SbH (20$\bar{1}$) surface [C2/m, monoclinic] by ML-r2SCAN+rVV10 => E$_{surf}$ 0.18 J/m^2
SnMg$_{15}$As$_{8}$N$_{24}$ (11$\bar{1}$) surface [P1, triclinic] by ML-r²SCAN => E$_{surf}$ 1.20 J/m^2
niobium selenide (Nb$_{3}$Se$_{4}$) [P6$_{3}$/m, hexagonal], (10$\bar{1}$0) surface by ML-r²SCAN => E$_{surf}$ 0.62 J/m^2
KHI$_{2}$ (111) surface [Pmn2$_{1}$, orthorhombic] by ML-r2SCAN+rVV10 => E$_{surf}$ 0.17 J/m^2